These calculated values have been blurred a little, so none is exact

crystal & system & theory & complex binding energy, F_C(+3) + F_i(-1) → F_C–F_i(+2) [eV] \\
\hline
4H-SiC & F_C-F_i pair & approximate HSE06 & 5.35 \\